A fitted model's guesses for real and hypothetical materials

With ML-r2SCAN meta-GGA, we obtain for cubic Y2NiGe6 [Fm-3m, no. 225] an interband imaginary permittivity ε″ at 2 eV of 27.0.
With ML-r2SCAN meta-GGA, we obtain for tetragonal FeSn2Ge6Pd2Pt6 [I4/mmm, no. 139] an interband imaginary permittivity ε″ at 2 eV of 21.0.